Ba<sub>2</sub>Zr<sub>6</sub>Sc<sub>3</sub>SiSb<sub>12</sub> in P4/m was studied in ML-r2SCAN meta-GGA, where its resistivity at 300 K equals 40.3 μΩ cm.